Approximate values from a learned model for possibly hypothetical materials (not calculations).

At the ML-r2SCAN meta-GGA level, Ru dissolved in Co (hcp) at 550 K shows a free energy of segregation to grain boundaries of -0.20 eV. At the ML-r2SCAN meta-GGA level, tantalum in titanium at 900 K shows a free energy of segregation to grain boundaries of -0.20 eV. At the ML-r2SCAN meta-GGA level, fluorine in cobalt at 500 K shows a free energy of segregation to grain boundaries of -1.31 eV. According to ML-r2SCAN meta-GGA, Cr in Co at 550 K has a free energy of segregation to grain boundaries of -0.20 eV. According to ML-r2SCAN meta-GGA, bromine in copper at 700 K has a free energy of segregation to grain boundaries of -1.12 eV. According to ML-r2SCAN meta-GGA, magnesium in ruthenium at 450 K has a free energy of segregation to grain boundaries of -0.60 eV. According to ML-r2SCAN meta-GGA, B in Pd at 400 K has a free energy of segregation to grain boundaries of -0.41 eV. According to ML-r2SCAN meta-GGA, bismuth in ruthenium at 500 K has a free energy of segregation to grain boundaries of -1.06 eV.